compound	symmetry	functional	highest longitudinal-optic (LO) polar mode frequency [cm⁻¹]
Cs5U2S4ICl8	Immm, No. 71	ML-r2SCAN+rVV10 and r2SCAN	487
CaRh2O4	Fd-3m, No. 227	ML-r²SCAN	622